Predictions of a model fitted to DFT for known or invented materials:

We ran ML-r²SCAN on the (11-24) surface of Li2GeTeO6 (space group P-31c) (from the bulk band edges) and found that its ionization energy is 8.01 eV.

We ran ML-HSE06 on the (210) surface of YAs (yttrium monoarsenide) (space group #216) (from the bulk band edges) and found that its ionization energy is 4.98 eV.

When a (0001)-oriented LiN3·H2O surface (space group #193) (from the bulk band edges) is calculated with ML-r²SCAN, the ionization energy is 5.39 eV.

When the (131) surface of Mn2HfSe4 (space group C2/m) (from the bulk band edges) is calculated with ML-r2SCAN+rVV10, the ionization energy is 5.15 eV.

We ran ML-HSE06 on the (101) surface of Sr2ScSbO6 (space group I4/m) (from the bulk band edges) and found that its ionization energy is 4.78 eV.

When a (010)-oriented CuCdAlS3 surface (space group #21) (from the bulk band edges) is calculated with ML-HSE06, the ionization energy is 6.03 eV.

When a (001)-oriented NaSm2MoO6 surface (space group #14) (from the bulk band edges) is calculated with ML-r²SCAN (remark: 4f levels left out), the ionization energy is 2.47 eV.

When a (101)-oriented AgCu2PO4 surface (space group #112) (from the bulk band edges) is calculated with ML-HSE06, the ionization energy is 5.99 eV.

We ran ML-r²SCAN on a (101)-oriented orthorhombic perovskite PrRhO3 surface (from the bulk band edges) (remark: 4f levels left out) and found that its ionization energy is 4.02 eV.

When a (001)-oriented Ba2Ca2As2O surface (space group #139) (from the bulk band edges) is calculated with ML-HSE06, the ionization energy is 2.74 eV.

We ran ML-HSE06 on the (110) surface of Rh3AlS6 (space group Cmc21) (from the bulk band edges) and found that its ionization energy is 6.15 eV.

When a (011)-oriented BaMoTeO5F2 surface (space group #14) (from the bulk band edges) is calculated with ML-r²SCAN, the ionization energy is 7.11 eV.

When the (60-1) surface of La3O4 (space group C2/m) (from the bulk band edges) is calculated with ML-HSE06, the ionization energy is 2.81 eV.

When the (110) surface of RaZn2As2 (space group I4/mmm) (from the bulk band edges) is calculated with ML-r²SCAN, the ionization energy is 3.56 eV.

When the (110) surface of Ca2MgCrN4 (space group Pmn21) (from the bulk band edges) is calculated with ML-HSE06, the ionization energy is 3.28 eV.

We ran ML-HSE06 on a (221)-oriented Hf2Be2ZnTe3S4 surface (space group #36) (from the bulk band edges) and found that its ionization energy is 5.61 eV.

When a (1-11)-oriented ZnGeAsP surface (space group #2) (from the bulk band edges) is calculated with ML-HSE06, the ionization energy is 5.36 eV.

We ran ML-HSE06 on the (001) surface of BaLa2IrO6 (space group P21/c) (from the bulk band edges) and found that its ionization energy is 2.75 eV.

When a (010)-oriented Ca2CoAlO5 surface (space group #1) (from the bulk band edges) is calculated with ML-r2SCAN+U, the ionization energy is 5.89 eV.

When the (11-20) surface of BP (space group P63mc) (from the bulk band edges) is calculated with ML-r2SCAN+rVV10, the ionization energy is 5.17 eV.

When a (001)-oriented Ni2TiSi2O8 surface (space group #2) (from the bulk band edges) is calculated with ML-HSE06, the ionization energy is 7.92 eV.

When a (012)-oriented BaNa2ReN4 surface (space group #11) (from the bulk band edges) is calculated with ML-r²SCAN, the ionization energy is 2.78 eV.

When a (001)-oriented SrGaH5 surface (space group #62) (from the bulk band edges) is calculated with ML-r²SCAN, the ionization energy is 5.83 eV.

When a (02-21)-oriented Sr4YTi14Cu3O38 surface (space group #148) (from the bulk band edges) is calculated with ML-r²SCAN, the ionization energy is 6.72 eV.

We ran ML-r2SCAN+rVV10 on a (001)-oriented CuIn2AsSe2 surface (space group #119) (from the bulk band edges) and found that its ionization energy is 4.95 eV.

When a (010)-oriented Cs6Mg3BS10 surface (space group #29) (from the bulk band edges) is calculated with ML-HSE06, the ionization energy is 4.07 eV.

We ran ML-r²SCAN on the (10-11) surface of Y3Mg2TiS8 (space group R-3m) (from the bulk band edges) and found that its ionization energy is 4.16 eV.

When the (100) surface of MgGeN2 (magnesium germanium nitride) (space group #122) (from the bulk band edges) is calculated with ML-HSE06, the ionization energy is 6.66 eV.

We ran ML-r²SCAN on a (010)-oriented Ga2Ti2O7 surface (space group #12) (from the bulk band edges) and found that its ionization energy is 7.71 eV.

When a (0001)-oriented PbRu2O6 surface (space group #162) (from the bulk band edges) is calculated with ML-r²SCAN, the ionization energy is 4.60 eV.

When a (01-1)-oriented Ca4Co4PoO12 surface (space group #1) (from the bulk band edges) is calculated with ML-HSE06, the ionization energy is 5.35 eV.

When a (10-2)-oriented InGaS3 surface (space group #9) (from the bulk band edges) is calculated with ML-r²SCAN, the ionization energy is 6.45 eV.